Source of all values: a machine-learned model estimating the named method's output, not calculations or measurements. Some random noise has been added.

[ML-estimated r2SCAN] The work of separation for Ni(111)/Hf-ended orthorhombic perovskite-type SrHfO3(101) with 10.5 Zr atoms per square nanometre between film and substrate (remark: not checked against measurements) is 1.4 J/m2.
Question: For a single Sb atom replacing Si placed at the WGe2 (MoSi2 type)-on-Si(111) interface (remark: an idealized interface), what is the interfacial segregation energy in ML-estimated r2SCAN? Answer: about -0.9 eV.
For P at a site normally held by Si sitting between the HfGe film and the SiGe(001) surface (remark: an idealized interface), the ML-estimated r2SCAN best-site segregation energy (interface minus semiconductor interior) is -1.2 eV.
The short answer is that the ML-estimated HSE06 pairwise binding energy for a single Cu interstitial directly beside one Nb atom in place of a host Ge atom in SiGe, ordered as zinc blende (the real alloy is random) (remark: all defects neutral) is 1.1 eV.
For substitutional Nb on the Si site and interstitial F in adjacent positions in the silicon lattice, the ML-estimated HSE06 neutral-state binding energy is 2.2 eV.
As for an interface between Ta2Si (CuAl2 type) and SiGe(001) containing a single Al interstitial (remark: an idealized interface), the interfacial segregation energy (energy at the preferred interface site, taking the semiconductor interior as zero) with ML-estimated r2SCAN comes out at about -2.8 eV.
In the case of substitutional Na on the In site and a single In vacancy in adjacent positions in the zinc-blende InP lattice (remark: all defects neutral), the binding energy from ML-estimated HSE06 is 0.6 eV.
Density functional theory with ML-estimated r2SCAN puts the relaxed separation energy per unit area for Sn(100) deposited over 13.3 Zr atoms per square nanometre on β-silicon nitride-type Si3N4(0001) (remark: not checked against measurements) at 2.5 J/m².
